Estimated by a model fitted to DFT

1. HfZrO4 (Pc), Sc on Hf's site next to Ti on Zr's site, an ordered alloy: ML-estimated hybrid DFT (HSE06) binding energy (positive if they attract) (between neutral defects) 0.14 eV
2. wurtzite gallium(III) nitride, Mn–F complex (Mn_i–F_i): ML-hybrid DFT (HSE06) binding energy (positive if they attract) (F_i(-1) + Mn_i(+2) → F_i–Mn_i(+1)) 1.47 eV
3. cubic boron arsenide, Zr–Ti complex (Zr_B–Ti_B): ML-estimated hybrid DFT (HSE06) binding energy (positive if they attract) (Ti_B(+1) + Zr_B(+1) → Ti_B–Zr_B(+2)) -0.23 eV
4. monoclinic hafnia, Lu–Li complex (Lu_Hf–Li_Hf): ML-predicted hybrid DFT (HSE06) binding energy (positive if they attract) (Li_Hf(-3) + Lu_Hf(-1) → Li_Hf–Lu_Hf(-4)) -0.5 eV
5. bixbyite indium(III) oxide, Mn–Ga complex (Mn_i–Ga_In): ML-estimated hybrid DFT (HSE06) binding energy (positive if they attract) (Ga_In(0) + Mn_i(+4) → Ga_In–Mn_i(+4)) 0.55 eV
6. diamond-cubic Ge (Fd-3m), N on Ge's site next to interstitial C: surrogate hybrid DFT (HSE06) binding energy (positive if they attract) (N_Ge(0) + C_i(0) → N_Ge–C_i(0)) 2.71 eV
7. 3C-silicon carbide, H–Sc complex (H_i–Sc_C): estimated hybrid DFT (HSE06) binding energy (positive if they attract) (Sc_C(+1) + H_i(+1) → Sc_C–H_i(+2)) 1 eV
8. diamond cubic silicon, Ni–Na complex (Ni_i–Na_i): ML-hybrid DFT (HSE06) binding energy (positive if they attract) (Fermi level at the conduction band's bottom) 0.06 eV
9. α-aluminum oxide (R-3c), H–Y complex (H_i–Y_Al): ML-predicted hybrid DFT (HSE06) binding energy (positive if they attract) (Fermi level at mid-gap) 0.31 eV
10. beta-gallium(III) oxide (C2/m), Na–I complex (Na_i–I_O): ML-estimated hybrid DFT (HSE06) binding energy (positive if they attract) (I_O(+1) + Na_i(+1) → I_O–Na_i(+2)) -0.24 eV
11. zinc-blende GaAs (F-43m), interstitial C next to interstitial Li: estimated hybrid DFT (HSE06) binding energy (positive if they attract) (Fermi level at the valence band's top) 0.18 eV
12. monoclinic zirconium dioxide, Na–C complex (Na_i–C_O): estimated hybrid DFT (HSE06) binding energy (positive if they attract) (C_O(+3) + Na_i(+1) → C_O–Na_i(+4)) -0.39 eV
13. CuAu-I ordered In0.5Ga0.5As (P-4m2), Na–Si complex (Na_i–Si_In), ordered alloy structure: ML-hybrid DFT (HSE06) binding energy (positive if they attract) (Fermi level at mid-gap) -0.4 eV
14. beta-silicon nitride (P63/m), Be–B complex (Be_Si–B_Si): estimated hybrid DFT (HSE06) binding energy (positive if they attract) (B_Si(-1) + Be_Si(-2) → B_Si–Be_Si(-3)) -1.24 eV
15. zinc-blende ZnSe (F-43m), Nb–Cl complex (Nb_Zn–Cl_Se): ML-predicted hybrid DFT (HSE06) binding energy (positive if they attract) (Fermi level at mid-gap) -0.25 eV
16. BN (boron nitride) (F-43m), Ta–Be complex (Ta_B–Be_B): ML-predicted hybrid DFT (HSE06) binding energy (positive if they attract) (between neutral defects) 5.16 eV
17. zinc-blende Si0.5Ge0.5 (F-43m), Be–Zr complex (Be_i–Zr_Ge), ordered alloy structure: ML-predicted hybrid DFT (HSE06) binding energy (positive if they attract) (Zr_Ge(0) + Be_i(+2) → Zr_Ge–Be_i(+2)) 0.35 eV
18. InGaZnO4 (P2/m), Na on Zn's site next to Zr on Zn's site, an ordered alloy: ML-estimated hybrid DFT (HSE06) binding energy (positive if they attract) (Na_Zn(-1) + Zr_Zn(+2) → Na_Zn–Zr_Zn(+1)) 0.82 eV
19. alpha-beryllia, complex of vanadium at an interstitial site and a P-on-O substitution: ML-hybrid DFT (HSE06) binding energy (positive if they attract) (P_O(-1) + vanadium_i(+2) → P_O–vanadium_i(+1)) 2.98 eV
20. zincite (zinc(II) oxide), H–Co complex (H_i–Co_i): ML-estimated hybrid DFT (HSE06) binding energy (positive if they attract) (Co_i(+1) + H_i(+1) + 2 e⁻ → Co_i–H_i(0)) -0.33 eV
21. rhombohedral LAO, Y–Ca complex (Y_Al–Ca_Al): surrogate hybrid DFT (HSE06) binding energy (positive if they attract) (Ca_Al(-1) + Y_Al(0) → Ca_Al–Y_Al(-1)) 0.01 eV
22. rutile stannic oxide, vacancy–P complex (Va_Sn–P_Sn): ML-estimated hybrid DFT (HSE06) binding energy (positive if they attract) (P_Sn(+1) + v_Sn(-3) → P_Sn–v_Sn(-2)) 2.23 eV
23. C (carbon) (Fd-3m), Ni–As complex (Ni_i–As_C): ML-hybrid DFT (HSE06) binding energy (positive if they attract) (Fermi level at mid-gap) 0.2 eV